| Formula | Symmetry | Case | Method | Migration barrier [eV] |
|---|---|---|---|---|
| MnHgSI | Pmma, orthorhombic | Mn vacancy (V_Mn) diffusion, ion charge: 1, path: the easiest | ML-r2SCAN+rVV10 on a learned potential's paths | 0.8 |